Surrogate-model predictions

a Nb3B4(001) [Immm]/Zr2Se(100) [Pnnm] junction was studied in estimated r²SCAN+rVV10, where its interface separation energy equals 2.68 J/m².

I-42d CdGeAs2(110) on P213 RuSi(110) was studied in estimated r²SCAN+rVV10, where its interface separation energy equals 1.9 J/m².

a LiTl(111) [Pm-3m]/CuI(0001)B [P6_3mc] junction was studied in estimated r²SCAN+rVV10 (remark: this method failed a lab check: work of separation), where its interface separation energy equals 0.47 J/m².

Within estimated r²SCAN+rVV10, Pm-3n Nb3Ge(111) on Fm-3m LaMg3(100) is found to have an interface separation energy of 2.5 J/m².

Within estimated r²SCAN+rVV10, a HoTl(100) [Pm-3m]/SrTl(100) [Pm-3m] junction is found to have an interface separation energy of 1.93 J/m².

Within estimated r²SCAN+rVV10, a MgS(100) [Fm-3m]/Bi2Se3(0001) [R-3m] junction is found to have an interface separation energy of 0.31 J/m².

Within estimated r²SCAN+rVV10, a Cu3TaS4(110) [P-43m]/GaN(110) [F-43m] junction is found to have an interface separation energy of 1.06 J/m².

Within estimated r²SCAN+rVV10, Fm-3m Cu(111) on Cmcm HfSi2(010) is found to have an interface separation energy of 3.19 J/m².

a Nb(110) [Im-3m]/FePt(100) [P4/mmm] junction was studied in estimated r²SCAN+rVV10, where its interface separation energy equals 5.25 J/m².

a Ta2Se3(10-1) [P2_1/m]/TaGe2(10-10) [P6_222] junction was studied in estimated r²SCAN+rVV10, where its interface separation energy equals 1.39 J/m².

Na(110) on SiO2(110) (rutile structure) was studied in estimated r²SCAN+rVV10 (remark: this method failed a lab check: a work of adhesion's change between two substrates), where its work of interfacial separation per unit area equals 0.97 J/m².

Within estimated r²SCAN+rVV10, a NiSi2(111) [Fm-3m]/YSi2(001) [I4_1/amd] junction is found to have an interface separation energy of 1.65 J/m².

Within estimated r²SCAN+rVV10, a Pt2Si3(0001) [P6_3/mmc]/SiTe2(0001) [P-3m1] junction is found to have an interface separation energy of 1.84 J/m².

Within estimated r²SCAN+rVV10, a Ru5Si3(010) [Pbam]/ZrRu(110) [Pm-3m] junction is found to have an interface separation energy of 4.28 J/m².

Within estimated r²SCAN+rVV10, a PtGe(001) [Pnma]/Sr2Si(001) [Pnma] junction (remark: this method failed a lab check: work of separation) is found to have an interface separation energy of 1.83 J/m².

Within estimated r²SCAN+rVV10, I41md NbP(001) on Pnma LaYO3(100) (remark: this method failed a lab check: work of separation) is found to have an interface separation energy of 2.44 J/m².

a HoTl(110) [Pm-3m]/KBr(110) [Fm-3m] junction was studied in estimated r²SCAN+rVV10 (remark: this method failed a lab check: work of separation), where its interface separation energy equals 0.55 J/m².

a PrH2(111) [Fm-3m]/TaN(10-10) [P-6m2] junction was studied in estimated r²SCAN+rVV10, where its interface separation energy equals 2.19 J/m².

Pbcn Mo2C(101) on Immm RbO(001) was studied in estimated r²SCAN+rVV10 (remark: this method failed a lab check: work of separation), where its interface separation energy equals 0.45 J/m².

Fd-3m C(111) on P-3m1 CaMg2N2(0001) was studied in estimated r²SCAN+rVV10, where its interface separation energy equals 1.84 J/m².

Within estimated r²SCAN+rVV10, Fm-3m ScSb(100) on C2/m Ni3Sn4(001) is found to have an interface separation energy of 1.22 J/m².

Within estimated r²SCAN+rVV10, R-3m Ca2PI(0001) on Fm-3m LiBr(110) is found to have an interface separation energy of 0.17 J/m².

Within estimated r²SCAN+rVV10, a MgO2H2(0001) [P-3m1]/La4Ti3O12(0001) [R-3] junction is found to have an interface separation energy of 1.21 J/m².

Within estimated r²SCAN+rVV10, Im-3m Fe(110) on I4/m Hf5Te4(110) is found to have an interface separation energy of 2.18 J/m².

a LaAsTe(001) [Pnma]/AgCoO2(0001) [P6_3/mmc] junction was studied in estimated r²SCAN+rVV10, where its interface separation energy equals 1.89 J/m².

a TbTe(100) [Fm-3m]/CdZnTe2(100) [P-4m2] [zincblende (110)] junction was studied in estimated r²SCAN+rVV10 (remark: this method failed a lab check: work of separation), where its interface separation energy equals 0.68 J/m².

Within estimated r²SCAN+rVV10, P6/mmm ZrB2(10-11) on Fm-3m Ac(111) is found to have an interface separation energy of 2.3 J/m².

Within estimated r²SCAN+rVV10, Pnma SrNbO3(010) on Fm-3m VN(100) is found to have an interface separation energy of 2.89 J/m².

an YSi(111) [Cmcm]/Co2AlSi2(0001) [P-3m1] junction was studied in estimated r²SCAN+rVV10, where its interface separation energy equals 2.56 J/m².

a TaNi2(110) [I4/mmm]/MgSe(100) [Fm-3m] junction was studied in estimated r²SCAN+rVV10 (remark: this method failed a lab check: work of separation), where its interface separation energy equals 1.69 J/m².

Zr(0001) on C-ended Ti3AlC(001) (antiperovskite structure) was studied in estimated r²SCAN+rVV10 (remark: this method has passed no lab check, and failed one on pairs that react), where its work of interfacial separation per unit area equals 3.75 J/m².

a NiSi2(110) [Fm-3m]/LaAlO3(10-14) [R-3c] junction was studied in estimated r²SCAN+rVV10 (remark: this method failed a lab check: work of separation), where its interface separation energy equals 1.47 J/m².